Estimates for ideal, clean interfaces

| Compound | Theory | Remark | Work of separation [J/m2] |
|---|---|---|---|
| Pca21 HfO2(210) on R-3c InF3(01-12) | ML-predicted r²SCAN+rVV10 | - | 1.6 |
| Fm-3m PbSe(100) on I4/mmm Sr4P2O(001) | ML-predicted r²SCAN+rVV10 | - | 0.8 |
| Hf3Si2(110)/WS2(0001) | ML-predicted r²SCAN+rVV10 | this method failed a lab check: work of separation | 1.6 |
| R32 Ni3S2(10-11) on I4/mmm TiGa3(112) | ML-predicted r²SCAN+rVV10 | - | 1.7 |
| LaMg2(111)/Ca4P2O(001) | ML-predicted r²SCAN+rVV10 | this method failed a lab check: work of separation | 0.9 |
| MgSc2S4(110)/Cu2SiSe3(010) | ML-predicted r²SCAN+rVV10 | - | 0.7 |
| antifluorite-type Na2O(110)–TiN(001) interface | ML-predicted r²SCAN+rVV10 | this method failed a lab check: a work of adhesion's change between two substrates | 1.1 |
| Au(100)/Ti3Al(0001) | ML-predicted r²SCAN+rVV10 | - | 4 |
| C(001) (diamond type)–La(001) interface | ML-predicted r²SCAN+rVV10 | this method failed its lab check | 3 |
| WC(10-11)/AcH2(111) | ML-predicted r²SCAN+rVV10 | - | 2.6 |
| LaSn3(110)/ZrSe2(0001) | ML-predicted r²SCAN+rVV10 | this method failed a lab check: work of separation | 0.9 |
| I4/mmm Tb2O2Te(103) on P-4m2 InGaAs2(112) [zincblende (110)] | ML-predicted r²SCAN+rVV10 | - | 0.7 |
| Cu2GeTe3(121)/NbRu(110) | ML-predicted r²SCAN+rVV10 | - | 2.7 |
| Cr3C(001)/NiGe(011) | ML-predicted r²SCAN+rVV10 | - | 4.4 |
| Zr(0001)/CaCO3(10-14) | ML-predicted r²SCAN+rVV10 | this method failed a lab check: work of separation | 1.1 |
| FePt(101)/InGaN2(100) [wurtzite (11-20)] | ML-predicted r²SCAN+rVV10 | this method failed a lab check: work of separation | 1.9 |
| Ta4N5(001)/CaO(100) | ML-predicted r²SCAN+rVV10 | this method failed a lab check: work of separation | 1.5 |
| P-6m2 NbN(10-10) on P63/mmc Pt2B(10-10) | ML-predicted r²SCAN+rVV10 | - | 2.9 |
| Ni2In3(01-11)/K(111) | ML-predicted r²SCAN+rVV10 | - | 1 |
| LiPd(10-10)/NiSi(001) | ML-predicted r²SCAN+rVV10 | - | 3.5 |
| Zr5Te6(10-10)/Nd2O2S(0001) | ML-predicted r²SCAN+rVV10 | this method failed a lab check: work of separation | 0.8 |
| HfTe3(001)/Li3N(10-10) | ML-predicted r²SCAN+rVV10 | this method failed a lab check: work of separation | 0.8 |
| Cmcm YGe3(021) on Fm-3m Co(100) | ML-predicted r²SCAN+rVV10 | - | 3.1 |
| BaMoO3(100)/Co2MnSi(111) | ML-predicted r²SCAN+rVV10 | - | 3 |
| Fm-3m Yb(100) on I4/mmm Ba2HfS4(001) | ML-predicted r²SCAN+rVV10 | this method failed a lab check: work of separation | 0.8 |
| Rh(111)/LaZn5(11-21) | ML-predicted r²SCAN+rVV10 | - | 3.8 |
| YCu5(10-10)/Mo(110) | ML-predicted r²SCAN+rVV10 | - | 3.4 |
| TaS2(0001)/Sr2Nb5O9(001) | ML-predicted r²SCAN+rVV10 | - | 1.8 |
| Immm Nb3B4(001) on Fd-3m Si(110) | ML-predicted r²SCAN+rVV10 | this method failed a lab check: work of separation | 3.9 |
| Al(111)/YAg(111) | ML-predicted r²SCAN+rVV10 | - | 2.1 |
| Pm-3n Mo3Ga(111) on R-3m NaYS2(0001) | ML-predicted r²SCAN+rVV10 | this method failed a lab check: work of separation | 1.2 |
| YPd3(111)/CaPtF6(01-12) | ML-predicted r²SCAN+rVV10 | this method failed a lab check: work of separation | 1.3 |